Estimates, from a fitted model

Columns: ML-estimated electrical resistivity [μΩ cm]; ML-estimated formation energy [eV atom⁻¹]; ML-estimated highest optical phonon frequency [wavenumbers]; ML-estimated Debye temperature [K]; ML-estimated atomic volume [Å³]
Co1 Ge3 Sr1: 44 -0.42 260 310 19.00
B3 Cr1 Zr4: 63 -0.65 583 499 14.44
La2.91Eu0.09Ni2B2N2.92: 74 -1.14 936 324 14.19
B2 C1 Lu1 Rh2: 44 -0.59 1213 330 11.85
CaRh3P: 59 -0.81 385 312 15.57
Co1 Nb3 O6: 140 -2.45 738 484 11.34
Ca3 Pd4 Sn13: 47 -0.53 184 207 23.5
Ba3 N1 Sn1: 370 -0.77 293 172 33.8